Approximate values from a learned model for materials that may not exist (not simulated directly)

CuSn(BO3)2 (#2)
functional: ML-HSE
predicted band gap Eg: 3.96 eV

P-6m2 TaN(10-10) on Cmcm InI(010)
functional: ML-r2SCAN+rVV10
remark: this method failed a lab check
work of separation W_sep: 0.42 J/m^2